Calculated results with some random noise added

formula	symmetry	system	method	remark	result
crystalline InGaZnO4, with Ga and Zn ordered in rows	-	nearest-neighbour pair of a vacancy on the Ga sublattice and Li on the Zn sublattice	approximate HSE06	Li_Zn–v_Ga(0) can rearrange into a lower defect; Li_Zn–v_Ga can rearrange into a lower defect; the host may rearrange around v_Ga(0); v_Ga can rearrange into a lower defect	binding energy with pair and constituents neutral 1.55 eV
fluorite CaF2	-	C interstitial with charge -2, unpaired electrons: 2	approximate r2SCAN	In r2SCAN a form with the displaced host atom further from the guest, or the host further rearranged, lies up to 0.3 eV below the lowest compact form	migration energy (within the (1 1 1) plane) 0.47 eV
GeO2	P3121	mobile interstitial Sn in the +4 charge state, α-quartz	approximate HSE06	r2SCAN's barrier changed by -0.35 eV from the smaller supercell to the larger, so it may not be converged in the cell's size	migration barrier (along [0 0 1]) 0.51 eV
monoclinic ZrO2	-	Si_Zr substitutional defect in the first coordination shell of a single Si atom replacing Zr	approximate HSE06	-	complex binding energy, Si_Zr(0) + Si_Zr(+1) → Si_Zr–Si_Zr(+1) 0.97 eV